Estimated by a model fitted to DFT

Task: estimate the ML-predicted r2SCAN+rVV10 result for Fd-3m YNi2(100) on P4/nmm PaAs2(001).
Answer: work of interfacial separation 2.39 J m-2

Q: What does ML-predicted r2SCAN+rVV10 give for R-3m As(0001) on P212121 BeO2H2(001) (remark: this method failed a lab check: work of separation)?
A: The work of interfacial separation is 0.23 J m-2.

Q: What does ML-predicted r2SCAN+rVV10 give for Fm-3m AcH2(110) on P4/mbm Hf3Si2(110)?
A: The work of interfacial separation is 1.86 J m-2.

Q: What does ML-predicted r2SCAN+rVV10 give for P6/mmm YGa2(0001) on Fm-3m ZrO2(111) (remark: this method failed a lab check: work of separation)?
A: The work of interfacial separation is 1.52 J m-2.

Task: estimate the ML-predicted r2SCAN+rVV10 result for ThP (100) [Fm3̄m] with a V₃S (110) [I4̄2m] overlayer.
Answer: work of interfacial separation 2.32 J m-2

Task: estimate the ML-predicted r2SCAN+rVV10 result for P-3m1 ZrTe2(0001) on P21212 Pd7Se4(010).
Answer: work of interfacial separation 1 J m-2

Q: What does ML-predicted r2SCAN+rVV10 give for YSi₂ (101̄1) [P6/mmm] with a V (100) [Im3̄m] overlayer?
A: The work of interfacial separation is 3.4 J m-2.

Task: estimate the ML-predicted r2SCAN+rVV10 result for TiSi₂ (111) [Fddd] with a Ti₃SiC₂ (101̄2) [P6₃/mmc] overlayer.
Answer: work of interfacial separation 2.49 J m-2

Q: What does ML-predicted r2SCAN+rVV10 give for KErS₂ (101̄4) [R3̄m] with an Ag₂F (011̄1) [P3̄m1] overlayer (remark: this method failed a lab check: work of separation)?
A: The work of interfacial separation is 0.9 J m-2.

Q: What does ML-predicted r2SCAN+rVV10 give for Cr (100) [Im3̄m] with a TaS₂ (0001) [P6₃/mmc] overlayer?
A: The work of interfacial separation is 2.23 J m-2.

Q: What does ML-predicted r2SCAN+rVV10 give for Tm₂O₂S (0001) [P3̄m1] with a PtCoO₂ (0001) [R3̄m] overlayer (remark: this method failed a lab check: work of separation)?
A: The work of interfacial separation is 2.65 J m-2.

Task: estimate the ML-predicted r2SCAN+rVV10 result for HgPo (100) [Fm3̄m] with a ZrB₂ (101̄1) [P6/mmm] overlayer.
Answer: work of interfacial separation 1.93 J m-2

Task: estimate the ML-predicted r2SCAN+rVV10 result for Co(0001) on Hf-ended SrHfO3(010) (orthorhombic perovskite structure) (remark: this method failed a lab check: a work of adhesion's change between two substrates).
Answer: work of separation (WoS) 1.52 J m-2

Q: What does ML-predicted r2SCAN+rVV10 give for P6/mmm TiB2(10-11) on Cmcm Hf3AlN(001)?
A: The work of interfacial separation is 3.66 J m-2.

Task: estimate the ML-predicted r2SCAN+rVV10 result for P63/mmc La(0001) on R-3m Ba3As2O8(0001) (remark: this method failed a lab check: work of separation).
Answer: work of interfacial separation 0.67 J m-2

Q: What does ML-predicted r2SCAN+rVV10 give for TiAl (101) [P4/mmm] with a BaAg₅ (112̄1) [P6/mmm] overlayer?
A: The work of interfacial separation is 2.13 J m-2.

Q: What does ML-predicted r2SCAN+rVV10 give for P63/mmc Dy(10-11) on I-4 Zr3Te(101)?
A: The work of interfacial separation is 2.25 J m-2.

Q: What does ML-predicted r2SCAN+rVV10 give for Mo₂N (001) [I4₁/amd] with an Au (111) [Fm3̄m] overlayer?
A: The work of interfacial separation is 2.7 J m-2.

Q: What does ML-predicted r2SCAN+rVV10 give for CuI (100) [F4̄3m] with a V (100) [Im3̄m] overlayer (remark: this method failed a lab check: work of separation)?
A: The work of interfacial separation is 1.47 J m-2.

Q: What does ML-predicted r2SCAN+rVV10 give for Fddd BaAu2P4(001) on P-3m1 Cs2PtC2(10-10)?
A: The work of interfacial separation is 0.49 J m-2.

Q: What does ML-predicted r2SCAN+rVV10 give for MoTe₂ (001) [P2₁/m] with a W₂C (101) [Pbcn] overlayer?
A: The work of interfacial separation is 2.02 J m-2.

Q: What does ML-predicted r2SCAN+rVV10 give for Pm-3m HoRh(110) on C2221 Y3TaO7(110) (remark: this method failed a lab check: work of separation)?
A: The work of interfacial separation is 1.82 J m-2.

Q: What does ML-predicted r2SCAN+rVV10 give for PdAs₂ (100) [Pa3̄] with a TiGa₃ (001) [I4/mmm] overlayer?
A: The work of interfacial separation is 2.45 J m-2.

Task: estimate the ML-predicted r2SCAN+rVV10 result for Mg₂GeO₄ (111) [Fd3̄m] with a BaZnOS (110) [Cmcm] overlayer.
Answer: work of interfacial separation 1.89 J m-2

Q: What does ML-predicted r2SCAN+rVV10 give for Co₂Al₉ (001) [P2₁/c] with a Ti₂C (100) [Fd3̄m] overlayer?
A: The work of interfacial separation is 3.7 J m-2.

Task: estimate the ML-predicted r2SCAN+rVV10 result for YSe (100) [Fm3̄m] with an Yb (100) [Fm3̄m] overlayer.
Answer: work of interfacial separation 0.97 J m-2

Q: What does ML-predicted r2SCAN+rVV10 give for Tm (0001) [P6₃/mmc] with a Pt (100) [Fm3̄m] overlayer?
A: The work of interfacial separation is 5.77 J m-2.

Q: What does ML-predicted r2SCAN+rVV10 give for Hf (0001) [P6₃/mmc] with a SrPd₂ (111) [Fd3̄m] overlayer?
A: The work of interfacial separation is 2.67 J m-2.

Q: What does ML-predicted r2SCAN+rVV10 give for ThN (110) [Fm3̄m] with an YSi (010) [Cmcm] overlayer?
A: The work of interfacial separation is 1.92 J m-2.

Task: estimate the ML-predicted r2SCAN+rVV10 result for Pd₄Se (001) [P4̄2₁c] with a LaMg₃ (100) [Fm3̄m] overlayer.
Answer: work of interfacial separation 4.05 J m-2

Q: What does ML-predicted r2SCAN+rVV10 give for RbLaSe₂ (101̄4) [R3̄m] with an YH₂ (111) [Fm3̄m] overlayer (remark: this method failed a lab check: work of separation)?
A: The work of interfacial separation is 0.59 J m-2.

Task: estimate the ML-predicted r2SCAN+rVV10 result for Nb₅Te₄ (100) [I4/m] with an IrSi (011) [Pnma] overlayer.
Answer: work of interfacial separation 1.33 J m-2